Nb2Te9 (P-1, #2), nitrogen incorporated on the tellurium sublattice by ML-HSE06 hybrid DFT (remark: further charges may be stable) → (0/-) CTL above the VBM 0.59 eV
Cu2La2O2TeS (P4mm, #99), nitrogen incorporated on the oxygen sublattice by ML-HSE06 hybrid DFT (remark: further charges may be stable) → (0/-) CTL above the VBM 0.00 eV
Nb2S9 (P-1, #2), chlorine incorporated on the sulfur sublattice by ML-r2SCAN+rVV10 with HSE06 band edges (remark: further charges may be stable) → (0/-) CTL above the VBM 0.56 eV
Si3N4 (P63/m, #176), tantalum incorporated on the silicon sublattice by ML-r2SCAN meta-GGA (remark: further charges may be stable) → (0/-) CTL above the VBM 4.48 eV
AgS3 (Aea2, #41), chlorine incorporated on the sulfur sublattice by ML-DD-RSH-CAM (remark: further charges may be stable) → (0/-) CTL above the VBM 0.58 eV
SrF2 (Fm-3m, #225), lithium incorporated on the strontium sublattice by ML-HSE06 hybrid DFT (remark: further charges may be stable) → (0/-) CTL above the VBM 1.36 eV
Ga2ZnS4 (I-4, #82), copper incorporated on the zinc sublattice by ML-DD-RSH-CAM (remark: further charges may be stable) → (0/-) CTL above the VBM 1.88 eV
ordered Cd0.5Zn0.5Te (P3m1, #156), zinc vacancy defect by ML-r2SCAN+rVV10 with HSE06 band edges (remark: further charges may be stable) → (0/-) CTL above the VBM 0.21 eV
half-Heusler PtTmSb, arsenic incorporated on the antimony sublattice by ML-r2SCAN with HSE06 band edges (remark: further charges may be stable; 4f levels left out) → (0/-) CTL above the VBM 0.77 eV
HgGeN2 (Pna21), interstitial N by ML-r2SCAN with HSE06 band edges (remark: further charges may be stable) → (0/-) CTL above the VBM 1.51 eV
ordered MgSiSb1.5P0.5 (C2, #5), boron incorporated on the silicon sublattice by ML-DD-RSH-CAM (remark: further charges may be stable) → (0/-) CTL above the VBM 0.03 eV
GaYO3 (Pnma, #62), nitrogen incorporated on the oxygen sublattice by ML-r2SCAN with HSE06 band edges (remark: further charges may be stable) → (0/-) CTL above the VBM 2.34 eV